formula & space group & case & functional & remark & result \\
\hline
P6$_4$22 TaSi$_2$(10-10) deposited on I-4 Cu$_2$ZnSnS$_4$(100), coincidence cell 2 & - & - & ML-r²SCAN+rVV10 & this method failed a lab check & W$_{sep}$ 2.03 J/m2 \\
amorphous 25Al$_2$O$_3$-46.1HfO$_2$-22.4BaO-6.6Y$_2$O$_3$ (mol%) & - & - & ML-r²SCAN with HSE06's shift & a learned potential made the glass; this method failed a lab check & estimated Tauc band gap 5.66 eV \\
NaScGe2O6 pyroxene & - & (101) surface & ML-r²SCAN & - & ionization potential (IP) 6.78 eV \\
trigonal AlSi$_3$C$_3$N & P3m1, no. 156 & (11-20) slab & an ML model of the study of adsorption in HSE06+D4 (starting from r²SCAN's structures) & - & HSE06+D4 adsorption energy of oxygen 0.03 eV \\
In7Ag10Sn2Bi7 & P2/c & - & ML-r²SCAN & - & estimated E$_{gap}$ 0.00 eV \\
Nb4MgGeN2 & R-3 & - & ML-r²SCAN & - & estimated E$_{gap}$ 0.00 eV \\
monoclinic gallium tantalate & P2/c, no. 13 & point defect Cl$_\text{O}$ & ML-r²SCAN with HSE06 band edges & further charges may be stable & donor level (0/1+) above E$_v$ 4.48 eV \\
orthorhombic Mo$_3$AlN$_5$ & Pmn2$_1$, no. 31 & - & ML-r²SCAN & - & bulk modulus B$_0$ 284 GPa \\
Cd$_x$Mg$_{1-x}$Te (x = 0.625)/Zn$_{0.5}$Cd$_{0.3125}$Mg$_{0.1875}$Te heterojunction, strained to CdTe (001) & - & - & ML-HSE06 + SOC & this method failed a lab check & conduction-band edge of Zn$_{0.5}$Cd$_{0.3125}$Mg$_{0.1875}$Te above that of Cd$_{0.625}$Mg$_{0.375}$Te 0.00 eV \\
Cu(001) on SrO(001) & - & - & ML-r²SCAN+rVV10 with HSE06 band edges & - & n-SBH 2.20 eV \\
monoclinic AlCaRbN$_2$ & P2$_1$/c, no. 14 & (102) slab & ML-r²SCAN & - & ionization potential (IP) 1.90 eV \\
Ca4Mn3O10 & Cmce & O migration by the vacancy mechanism, charge: -2, path: the easiest & ML-HSE06 on a learned potential's paths & - & migration energy ΔE$_m$ 0.67 eV \\
rhombohedral Mg$_2$Na$_2$C & R-3m, no. 166 & (0001) slab & ML-r²SCAN & - & work function φ 3.15 eV \\
Pd7InAs2 & I4/mmm & - & ML-r²SCAN & - & plasma frequency ω$_p$ 4.44 eV \\
BiAl0.75Sc0.25O3/AgSbO3 on La0.5Bi0.5LuO3(001) & - & - & an ML model of a dielectric-dependent hybrid + SOC & this method failed a lab check & valence-band edge of BiAl$_{0.75}$Sc$_{0.25}$O$_3$ above that of AgSbO$_3$ 0.02 eV \\
monoclinic In$_3$Ti$_{16}$C$_{13}$ & C2/m, no. 12 & - & ML-r²SCAN, quasi-harmonic to first order & - & mean linear thermal expansion coefficient at 300 K from r2SCAN 6.5 ×10⁻⁶ K⁻¹ \\